Predictions of a model fitted to DFT for materials that may not exist (not calculations):

Within ML-r2SCAN+rVV10 with HSE06 band edges, I at the Te position in indium(II) telluride (InTe) (space group R3m, #160) (at the allowed chemical potentials that minimize its formation energy) (remark: further charges may be stable) is found to have a defect formation energy E^f for a mid-gap Fermi level of 0.9 eV.
Within ML-r2SCAN, a (101)-oriented Sc₄SiO₃ surface (space group I4/mmm, #139) is found to have a WF of 2.7 eV.
Sc3Co2Tc3 (space group Cmmm) was studied in ML-r2SCAN, where its modulus of rigidity (G) equals 61 GPa.
The (10-1) surface of Ba5AlCd2HO8 (space group P-1) (from the bulk band edges) was studied in ML-r2SCAN, where its ionization potential equals 3.5 eV.
Within ML-r2SCAN+D3, amorphous Ga–As–Te–Se (12 at.% Ga, 19 at.% As, 63 at.% Te and 6 at.% Se) (remark: a learned potential made the glass) is found to have an energy of formation of 0.0 eV per atom.
GaAs₁₋ₓPₓ (x = 0.6875)/GaAs₁₋ₓSbₓ (x = 0.5), pseudomorphic on GaAs(001) was studied in ML-HSE06 + SOC (remark: this method failed a lab check), where its conduction band step from GaAs₀.₃₁₂₅P₀.₆₈₇₅ to GaAs₀.₅Sb₀.₅ equals 0.0 eV.
Within ML-r2SCAN with HSE06 band edges, a ZrSi₂/ZnO(0001̄) Schottky contact (remark: this method failed a lab check) is found to have an electron barrier height of 0.2 eV.
Zr₆PdIn (space group I4/mmm, #139) was studied in ML-r2SCAN+rVV10, where its bulk modulus B equals 108 GPa.
Within ML-HSEsol, Li₂Mg₃₀Zn₈O₃₉ (space group Pmm2, #25) is found to have a static relative permittivity of 12.
cubic BeS(111)B/orthorhombic SrH₂(001) was studied in ML-r2SCAN+rVV10 with HSE06 band edges, where its valence band step from SrH₂ to BeS equals 0.4 eV.
Li₄BaTe₃ (space group R3̄m, #166) was studied in ML-r2SCAN and r2SCAN+rVV10, where its static relative permittivity equals 11.
Br at the Te position in barium ditelluride (BaTe₂) (space group I4/mcm, #140) was studied in ML-HSE06 (remark: further charges may be stable), where its transition level ε(+/0) measured from the VBM equals 0.1 eV.
LiAg₃Zr₂S₆ (space group C2/m, #12) (evaluated at temperature T = 300 K) was studied in ML-r2SCAN, where its κ_lat without phonon-isotope scattering equals 0.7 W/(m·K).
Ba6Sb5 (space group C2/c) was studied in ML-r2SCAN+rVV10, where its modulus of rigidity (G) equals 15 GPa.
Within ML-r2SCAN+rVV10, amorphous scandium lanthanum oxide (La/(Sc+La) = 0.38) (remark: a learned potential made the glass) is found to have a volumetric mass density of 5.0 g/cm³.
amorphous Hf59Al25Ta16 oxide was studied in ML-r2SCAN with HSE06's shift (remark: a learned potential made the glass; this method failed a lab check), where its predicted Tauc optical gap equals 5.1 eV.